Rough figures, taken from calculations and perturbed at random.

Evaluating the conduction band offset E$_c$(Al$_{0.8125}$Ga$_{0.1875}$As$_{0.25}$Sb$_{0.75}$) − E$_c$(Hg$_{0.3125}$Zn$_{0.25}$Mg$_{0.4375}$Se) for the junction between Hg$_{0.3125}$Zn$_{0.25}$Mg$_{0.4375}$Se and Al$_{0.8125}$Ga$_{0.1875}$As$_{0.25}$Sb$_{0.75}$, (110) orientation, at the in-plane lattice constant of InP (remark: this method failed a lab check: barrier for electrons) with approximate HSE06+SOC gives about 0.79 eV.
The approximate HSE06 data give the E$_{bind}$ (neutral defects, positive = bound) for a Mg–Mg defect pair ($\mathrm{Mg_{Si}}$–$\mathrm{Mg_{Si}}$) in 4H-SiC (P6$_3$mc) (remark: Mg_Si–Mg_Si can rearrange into a lower defect) as about 0.1 eV.
System: a substitutional indium dopant at the a-Ti$_{0.50}$(Si,Ge)0.50-on-Si$_{0.5}$Ge$_{0.5}$ contact (wide sample 1, atomic layer 3, Si site 1, neighbouring atoms: 2 Ge and 2 Si); functional: approximate r2SCAN (VASP, relaxed, k points: 4); segregation energy relative to the bulk: about -0.2 eV.
This section concerns B replacing Ge or Si at the interface between Si$_{0.5}$Ge$_{0.5}$ and the Si(001) substrate (1.69×10¹⁴ atoms/cm²) (remark: the alloy is an ordered stand-in), whose ΔE$_{seg}$ (Si$_{0.5}$Ge$_{0.5}$ bulk → interface) in approximate HSE06 is about 0.07 eV.
This section concerns a Cl–N defect pair ($\mathrm{Cl_{O}}$–$\mathrm{N_{O}}$) in α-Al$_2$O$_3$ (R-3c), whose E$_{bind}$ ($\mathrm{Cl_{O}}^{+}$ + $\mathrm{N_{O}}^{0}$ ⇌ ($\mathrm{Cl_{O}}$–$\mathrm{N_{O}}$)$^{+}$, positive = bound) in approximate HSE06 is about 0.62 eV.
For reference, the approximate HSE06 E$_{bind}$ (neutral defects, positive = bound) for a Ga–Li defect pair ($\mathrm{Ga_{Zn}}$–$\mathrm{Li_{Zn}}$) in ZnO (remark: a level of Li_Zn(0) may be missing; Li_Zn probably holds its hole too weakly here) is 2.64 eV.
In the case of a ruthenium(0001) coating on X1 oxyorthosilicate-structured lanthanum oxyorthosilicate (−101) (remark: this method failed a lab check: a work of adhesion's change between two substrates), the interfacial cleavage energy from approximate r2SCAN+rVV10 is about 1.08 J m⁻².
The entry for the Ni(Rh) alloy at 850 K records the approximate r²SCAN free energy of solute segregation to grain boundaries as about -0.2 eV.
With approximate r²SCAN, the (3+/2+) charge transition level above the VBM for an As–As defect pair ($\mathrm{As_{Ga}}$–$\mathrm{As_{Ga}}$) in GaAs is about -0.4 eV.
For the E$_{bind}$ (neutral defects, positive = bound) for an Y–vacancy defect pair ($\mathrm{Y_{Sn}}$–$\mathrm{V_{O}}$) in alpha-SnO (P4/nmm) (remark: Y_Sn–v_O(+1) has rearranged away from the named sites), the approximate HSE06 value is about 0.25 eV.
Density functional theory with approximate HSE06 puts the E$_{bind}$ (neutral defects, positive = bound) for C on P's site next to O on P's site in zinc-blende InP (F-43m) at about 1.52 eV.
Applied to vacancy-mediated Y diffusion on the In sublattice in bixbyite In$_2$O$_3$ (Ia-3, charge state -3), approximate r²SCAN gives the energy of the highest-lying transition state in which the impurity atom moves as about 2.6 eV.
Note that the approximate HSE06+SOC segregation energy relative to the bulk for Sb substituting for Si in plane 1 (site 1, 4 Si neighbors) at the a-Ti$_{0.50}$Si$_{0.50}$/Si interface, sample 20 is -0.81 eV.
When C on O's site next to Sn on In's site in bixbyite In2O3 (Ia-3) is treated with approximate HSE06, the E$_{bind}$ (n-type limit, E$_F$ = E$_c$, positive = bound) is about 0.12 eV.
Evaluating the conduction band offset E$_c$(La$_2$Zr$_2$O$_7$) − E$_c$(FeSi) for the lanthanum zirconate (110)/iron monosilicide (110) heterojunction with approximate r2SCAN+rVV10 with HSE06 band edges gives about 1.0 eV.
